According to ML-r²SCAN, MgCo2Ge2 (P21/m) has a largest sphere-integrated spin magnetic moment of 0.7 μ_B.